Compound  Symmetry  Method  Remark  Estimated band-gap energy [eV]
TeO$_{3}$  P$\bar{1}$  ML-GW (G0W0@r2SCAN)  -  3.66
CuMg$_{3}$(SO$_{4}$)$_{4}$  Pm  ML-hybrid DFT (HSE06)  -  3.04
TiTe2  I-42d  ML-hybrid DFT (HSE06)  -  0.73
Rb2HfO3  P63/mcm  ML-HSE06+D3  -  5.12
NaErTiO$_{4}$  Pnma  ML-hybrid DFT (HSE06)  4f levels left out  5.27
C3H16N2O8P2  C2/c  ML-hybrid DFT (HSE06)  -  7.53
Mg$_{2}$Sn$_{3}$O$_{8}$  P$\bar{1}$  ML-hybrid DFT (HSE06)  -  3.90
K$_{2}$Nd$_{3}$Hg$_{5}$Te$_{6}$Se$_{3}$S  Cmmm  ML-hybrid DFT (HSE06)  4f levels left out  0.00